Machine-learning estimates, not calculations

Po(100) on CuCrO₂(11-20) was studied in ML-estimated r²SCAN+rVV10 (remark: this method failed a lab check: work of separation), where its W_sep equals 0.9 J/m^2.
CuGaS₂(110) on Ta₃N₅(001) was studied in ML-estimated r²SCAN+rVV10, where its W_sep equals 1.5 J/m^2.
NbB(010) on Y₂BiO₂(103) was studied in ML-estimated r²SCAN+rVV10, where its W_sep equals 2.6 J/m^2.
Within ML-estimated r²SCAN+rVV10, VTc(111) on TaNi₃(001) is found to have a W_sep of 4.3 J/m^2.
Within ML-estimated r²SCAN+rVV10, hexagonal Co(0001) on BaAu₂P₄(011) (remark: this method failed a lab check: work of separation) is found to have a W_sep of 2.1 J/m^2.
Within ML-estimated r²SCAN+rVV10, CdZnTe₂(100) [zincblende (110)] on Ca₂PI(10-14) is found to have a W_sep of 0.6 J/m^2.
TaC(100) on In(101) was studied in ML-estimated r²SCAN+rVV10, where its W_sep equals 1.2 J/m^2.
the Na₂O(110)/Sb(0001) interface was studied in ML-estimated r²SCAN+rVV10 (remark: this method failed a lab check: a work of adhesion's change between two substrates), where its W_sep equals 0.5 J/m^2.